Surrogate-model predictions (not simulated directly).

Calculations on migration of the gallium vacancy in SrAuGa (Pnma) (path: the easiest) with ML-r²SCAN on a learned potential's paths yield a migration energy of 1.41 eV.